interface of Al$_{0.625}$Ga$_{0.375}$As$_{0.8125}$P$_{0.1875}$ with ZnMgSe (81.25% Zn), (110) orientation, at the in-plane lattice constant of InP / ML-HSE06 with spin–orbit coupling (remark: this method failed a lab check) / E$_v$(Al$_{0.625}$Ga$_{0.375}$As$_{0.8125}$P$_{0.1875}$) - E$_v$(Zn$_{0.8125}$Mg$_{0.1875}$Se): 0.8 eV
interface of In$_{0.5625}$Ga$_{0.4375}$As$_{0.1875}$Sb$_{0.8125}$ with InP, (001) orientation, at the in-plane lattice constant of InP / ML-HSE06 with spin–orbit coupling (remark: this method failed a lab check) / E$_v$(In$_{0.5625}$Ga$_{0.4375}$As$_{0.1875}$Sb$_{0.8125}$) - E$_v$(InP): 1.3 eV
interface of In$_{0.25}$Ga$_{0.75}$As$_{0.25}$Sb$_{0.75}$ with In$_{0.25}$Al$_{0.75}$As$_{0.625}$Sb$_{0.375}$, (110) orientation, at the in-plane lattice constant of InP / ML-HSE06 with spin–orbit coupling (remark: this method failed a lab check) / E$_v$(In$_{0.25}$Ga$_{0.75}$As$_{0.25}$Sb$_{0.75}$) - E$_v$(In$_{0.25}$Al$_{0.75}$As$_{0.625}$Sb$_{0.375}$): 0.7 eV
interface of Al$_{0.875}$Ga$_{0.125}$As$_{0.0625}$P$_{0.9375}$ with AlAsP (75% P), (001) orientation, at the in-plane lattice constant of GaAs / ML-HSE06 with spin–orbit coupling (remark: this method failed a lab check) / E$_v$(Al$_{0.875}$Ga$_{0.125}$As$_{0.0625}$P$_{0.9375}$) - E$_v$(AlAs$_{0.25}$P$_{0.75}$): 0.0 eV
interface of ZnTe with GaAsSb (68.75% Sb), (001) orientation, at the in-plane lattice constant of InP / ML-HSE06 with spin–orbit coupling (remark: this method failed a lab check) / E$_v$(ZnTe) - E$_v$(GaAs$_{0.3125}$Sb$_{0.6875}$): -0.5 eV
interface of Al$_{0.125}$Ga$_{0.875}$As$_{0.375}$Sb$_{0.625}$ with In$_{0.8125}$Al$_{0.1875}$As$_{0.125}$P$_{0.875}$, (110) orientation, at the in-plane lattice constant of InAs / ML-HSE06 with spin–orbit coupling (remark: this method failed a lab check) / E$_v$(Al$_{0.125}$Ga$_{0.875}$As$_{0.375}$Sb$_{0.625}$) - E$_v$(In$_{0.8125}$Al$_{0.1875}$As$_{0.125}$P$_{0.875}$): 0.7 eV
Al0.0625Ga0.9375As0.25Sb0.75/Zn0.875Mg0.125S0.6875Te0.3125 on InP(001) / ML-HSE06 with spin–orbit coupling (remark: this method failed a lab check) / E$_v$(Al$_{0.0625}$Ga$_{0.9375}$As$_{0.25}$Sb$_{0.75}$) - E$_v$(Zn$_{0.875}$Mg$_{0.125}$S$_{0.6875}$Te$_{0.3125}$): 1.2 eV
interface of ZnTe with Hg$_{0.0625}$Zn$_{0.8125}$Cd$_{0.125}$Te, (110) orientation, at the in-plane lattice constant of In$_{0.875}$Ga$_{0.125}$As / ML-HSE06 with spin–orbit coupling (remark: this method failed a lab check) / E$_v$(ZnTe) - E$_v$(Hg$_{0.0625}$Zn$_{0.8125}$Cd$_{0.125}$Te): -0.1 eV
In0.1875Al0.8125P/Al0.8125Ga0.1875As0.25P0.75 on AlAs0.875Sb0.125(001) / ML-HSE06 with spin–orbit coupling (remark: this method failed a lab check) / E$_v$(In$_{0.1875}$Al$_{0.8125}$P) - E$_v$(Al$_{0.8125}$Ga$_{0.1875}$As$_{0.25}$P$_{0.75}$): -0.2 eV
interface of CdMgSe (6.25% Cd) with InP, (001) orientation, at the in-plane lattice constant of InAs$_{0.875}$P$_{0.125}$ / ML-HSE06 with spin–orbit coupling (remark: this method failed a lab check) / E$_v$(Cd$_{0.0625}$Mg$_{0.9375}$Se) - E$_v$(InP): -1.2 eV
interface of In$_{0.0625}$Al$_{0.0625}$Ga$_{0.875}$P with HgCdS (6.25% Hg), (001) orientation, at the in-plane lattice constant of GaAs / ML-HSE06 with spin–orbit coupling (remark: this method failed a lab check) / E$_v$(In$_{0.0625}$Al$_{0.0625}$Ga$_{0.875}$P) - E$_v$(Hg$_{0.0625}$Cd$_{0.9375}$S): 0.9 eV
interface of InAlAs (62.5% In) with In$_{0.8125}$Ga$_{0.1875}$As$_{0.3125}$P$_{0.6875}$, (001) orientation, at the in-plane lattice constant of InP / ML-HSE06 with spin–orbit coupling (remark: this method failed a lab check) / E$_v$(In$_{0.625}$Al$_{0.375}$As) - E$_v$(In$_{0.8125}$Ga$_{0.1875}$As$_{0.3125}$P$_{0.6875}$): 0.1 eV
interface of In$_{0.3125}$Al$_{0.5}$Ga$_{0.1875}$As with In$_{0.0625}$Al$_{0.625}$Ga$_{0.3125}$As$_{0.4375}$Sb$_{0.5625}$, (001) orientation, at the in-plane lattice constant of GaAs$_{0.375}$Sb$_{0.625}$ / ML-HSE06 with spin–orbit coupling (remark: this method failed a lab check) / E$_v$(In$_{0.3125}$Al$_{0.5}$Ga$_{0.1875}$As) - E$_v$(In$_{0.0625}$Al$_{0.625}$Ga$_{0.3125}$As$_{0.4375}$Sb$_{0.5625}$): -0.3 eV
interface of GaPSb (50% Sb) with In$_{0.0625}$Al$_{0.9375}$As$_{0.625}$P$_{0.375}$, (001) orientation, at the in-plane lattice constant of GaAs / ML-HSE06 with spin–orbit coupling (remark: this method failed a lab check) / E$_v$(GaP$_{0.5}$Sb$_{0.5}$) - E$_v$(In$_{0.0625}$Al$_{0.9375}$As$_{0.625}$P$_{0.375}$): 1.1 eV
interface of InAs with In$_{0.5}$Al$_{0.375}$Ga$_{0.125}$As, (110) orientation, at the in-plane lattice constant of AlAs$_{0.875}$Sb$_{0.125}$ / ML-HSE06 with spin–orbit coupling (remark: this method failed a lab check) / E$_v$(InAs) - E$_v$(In$_{0.5}$Al$_{0.375}$Ga$_{0.125}$As): 0.4 eV
interface of GaSb with CdSSe (43.75% Se), (001) orientation, at the in-plane lattice constant of GaSb / ML-HSE06 with spin–orbit coupling (remark: this method failed a lab check) / E$_v$(GaSb) - E$_v$(CdS$_{0.5625}$Se$_{0.4375}$): 1.6 eV
CdO/Al0.125Ga0.875N on Mg0.3125Zn0.6875O(0001) / ML-HSE06 with spin–orbit coupling (remark: this method failed a lab check) / E$_v$(CdO) - E$_v$(Al$_{0.125}$Ga$_{0.875}$N): 0.4 eV
interface of Zn$_{0.625}$Mg$_{0.375}$S$_{0.5625}$Se$_{0.4375}$ with GaPSb (12.5% Sb), (001) orientation, at the in-plane lattice constant of GaAs$_{0.0625}$P$_{0.9375}$ / ML-HSE06 with spin–orbit coupling (remark: this method failed a lab check) / E$_v$(Zn$_{0.625}$Mg$_{0.375}$S$_{0.5625}$Se$_{0.4375}$) - E$_v$(GaP$_{0.875}$Sb$_{0.125}$): -1.4 eV
interface of In$_{0.75}$Ga$_{0.25}$As$_{0.5625}$P$_{0.4375}$ with InGaP (56.25% In), (001) orientation, at the in-plane lattice constant of GaAs$_{0.5625}$Sb$_{0.4375}$ / ML-HSE06 with spin–orbit coupling (remark: this method failed a lab check) / E$_v$(In$_{0.75}$Ga$_{0.25}$As$_{0.5625}$P$_{0.4375}$) - E$_v$(In$_{0.5625}$Ga$_{0.4375}$P): 0.2 eV
Zn0.4375Mg0.5625S0.6875Te0.3125/Zn0.875Mg0.125Se on GaAs(001) / ML-HSE06 with spin–orbit coupling (remark: this method failed a lab check) / E$_v$(Zn$_{0.4375}$Mg$_{0.5625}$S$_{0.6875}$Te$_{0.3125}$) - E$_v$(Zn$_{0.875}$Mg$_{0.125}$Se): 0.3 eV
interface of InGaP (18.75% In) with Ge, (001) orientation, at the in-plane lattice constant of GaAs / ML-HSE06 with spin–orbit coupling (remark: this method failed a lab check) / E$_v$(In$_{0.1875}$Ga$_{0.8125}$P) - E$_v$(Ge): -0.9 eV
ZnS0.25Se0.75/GaAs0.125P0.875 on GaAs(001) / ML-HSE06 with spin–orbit coupling (remark: this method failed a lab check) / E$_v$(ZnS$_{0.25}$Se$_{0.75}$) - E$_v$(GaAs$_{0.125}$P$_{0.875}$): -0.7 eV
interface of CdSTe (75% Te) with Hg$_{0.5}$Mg$_{0.5}$S$_{0.25}$Te$_{0.75}$, (110) orientation, at the in-plane lattice constant of CdTe / ML-HSE06 with spin–orbit coupling (remark: this method failed a lab check) / E$_v$(CdS$_{0.25}$Te$_{0.75}$) - E$_v$(Hg$_{0.5}$Mg$_{0.5}$S$_{0.25}$Te$_{0.75}$): 0.0 eV
In0.625Al0.375P/Hg0.1875Cd0.1875Mg0.625S0.9375Te0.0625 on InP(001) / ML-HSE06 with spin–orbit coupling (remark: this method failed a lab check) / E$_v$(In$_{0.625}$Al$_{0.375}$P) - E$_v$(Hg$_{0.1875}$Cd$_{0.1875}$Mg$_{0.625}$S$_{0.9375}$Te$_{0.0625}$): 0.8 eV
interface of GaN with InGaN (37.5% In), (10$\bar{1}$0) orientation, at the in-plane lattice constant of In$_{0.3125}$Al$_{0.6875}$N / ML-HSE06 with spin–orbit coupling (remark: this method failed a lab check) / E$_v$(GaN) - E$_v$(In$_{0.375}$Ga$_{0.625}$N): -0.3 eV
interface of AlSb with SiGe (31.25% Ge), (001) orientation, at the in-plane lattice constant of Ge / ML-HSE06 with spin–orbit coupling (remark: this method failed a lab check) / E$_v$(AlSb) - E$_v$(Si$_{0.6875}$Ge$_{0.3125}$): 0.5 eV
interface of InSb with InGaSb (31.25% In), (001) orientation, at the in-plane lattice constant of GaAs$_{0.0625}$Sb$_{0.9375}$ / ML-HSE06 with spin–orbit coupling (remark: this method failed a lab check) / E$_v$(InSb) - E$_v$(In$_{0.3125}$Ga$_{0.6875}$Sb): 0.2 eV
interface of Al$_{0.5}$Ga$_{0.5}$As$_{0.9375}$Sb$_{0.0625}$ with GaAs, (001) orientation, at the in-plane lattice constant of GaP / ML-HSE06 with spin–orbit coupling (remark: this method failed a lab check) / E$_v$(Al$_{0.5}$Ga$_{0.5}$As$_{0.9375}$Sb$_{0.0625}$) - E$_v$(GaAs): -0.1 eV
interface of In$_{0.25}$Al$_{0.25}$Ga$_{0.5}$As$_{0.75}$P$_{0.25}$ with AlAs, (001) orientation, at the in-plane lattice constant of GaAs / ML-HSE06 with spin–orbit coupling (remark: this method failed a lab check) / E$_v$(In$_{0.25}$Al$_{0.25}$Ga$_{0.5}$As$_{0.75}$P$_{0.25}$) - E$_v$(AlAs): 0.4 eV
interface of CdS with HgMgS (68.75% Hg), (001) orientation, at the in-plane lattice constant of GaAs / ML-HSE06 with spin–orbit coupling (remark: this method failed a lab check) / E$_v$(CdS) - E$_v$(Hg$_{0.6875}$Mg$_{0.3125}$S): -0.3 eV
ZnTe/In0.6875Al0.3125Sb on ZnTe(001) / ML-HSE06 with spin–orbit coupling (remark: this method failed a lab check) / E$_v$(ZnTe) - E$_v$(In$_{0.6875}$Al$_{0.3125}$Sb): -0.8 eV
interface of InGaAs (56.25% In) with In$_{0.4375}$Al$_{0.3125}$Ga$_{0.25}$As, (110) orientation, at the in-plane lattice constant of In$_{0.5}$Al$_{0.5}$P / ML-HSE06 with spin–orbit coupling (remark: this method failed a lab check) / E$_v$(In$_{0.5625}$Ga$_{0.4375}$As) - E$_v$(In$_{0.4375}$Al$_{0.3125}$Ga$_{0.25}$As): 0.2 eV